Properties predicted by machine learning for known or invented materials

Q: What does ML-r2SCAN+rVV10 with HSE06 band edges give for a film of Ir (100) (Fm-3m) on BaCu₂O₂ (001) (I4₁/amd) (remark: this method failed a lab check)?
A: The n-type barrier height is 1.3 eV.

Q: What does ML-r2SCAN+rVV10 give for KTi₄InTe₁₀ (R3)?
A: The shear modulus μ is 13 GPa.

Q: What does ML-HSE06 on a learned potential's paths give for interstitial Si (Siᵢ) diffusion in Ti₃SiO₈ (P-43m) (ion charge: 2, path: the easiest)?
A: The migration barrier Em is 1.7 eV.

Task: estimate the ML-r2SCAN result for Pd₄Cu (I4/m).
Answer: intraband plasma frequency 4.7 eV

Q: What does ML-r2SCAN give for the PbCrO₃(221) surface (Pm-3m)?
A: The workfunction is 5.2 eV.

Q: What does ML-r2SCAN+rVV10 give for Rb₂In₇Bi (P4mm)?
A: The intraband plasma frequency is 3.8 eV.

Q: What does ML-r2SCAN give for a neutral vacancy on the Te sublattice in Pd₈Al₂Te (C2/m) (Te-rich conditions)?
A: The ΔEf is 2.2 eV.

Task: estimate the ML-PBEsol result for Sc₁₂Zn₂Ni₁₂Sn₃Ge₃ (P4/mmm).
Answer: room-temperature resistivity 53 uOhm cm

Q: What does ML-r2SCAN give for a neutral vacancy on the Nb sublattice in Cu₂(NbO₄)F (C2/c) (Nb-rich conditions)?
A: The ΔEf is 13.6 eV.

Q: What does ML-r2SCAN+rVV10 give for amorphous Hf48Si26Al17Zr9 oxide (remark: a learned potential made the glass)?
A: The ΔEf is -3.4 eV/atom.

Task: estimate the ML-r2SCAN result for hafnium-oxygen-hydrogen glass (65 at.% Hf, 9 at.% O and 26 at.% H, 2.113 g/cc) (remark: a learned potential made the glass).
Answer: static k value 16

Task: estimate the ML-r2SCAN result for Mn₃Ca₂C (Cmmm).
Answer: room-temperature resistivity 50 uOhm cm

Task: estimate the ML-r2SCAN with HSE06 band edges result for the YAg–AlGaSb₂ (110) interface (remark: this method failed a lab check).
Answer: n-type barrier height 0.3 eV

Q: What does ML-HSE06 + SOC give for the In₀.₃₁₂₅Al₀.₃₇₅Ga₀.₃₁₂₅As/Ga₀.₄₃₇₅Al₀.₅₆₂₅Sb heterojunction (substrate: InP(001)) (remark: this method failed a lab check)?
A: The valence band offset (In₀.₃₁₂₅Al₀.₃₇₅Ga₀.₃₁₂₅As relative to Al₀.₅₆₂₅Ga₀.₄₃₇₅Sb) is -0.8 eV.

Q: What does ML-r2SCAN+rVV10 with HSE06 band edges give for BaBiO₃ (10-1) (C2/m) grown on ZnO (10-10) (P6₃mc)?
A: The valence band offset (BaBiO₃ relative to ZnO) is 1.4 eV.

Task: estimate the ML-HSE06 + SOC result for In0.75Al0.25P/Hg0.625Zn0.375S on InP(001) (remark: this method failed a lab check).
Answer: valence band offset (In₀.₇₅Al₀.₂₅P relative to Hg₀.₆₂₅Zn₀.₃₇₅S) 0.2 eV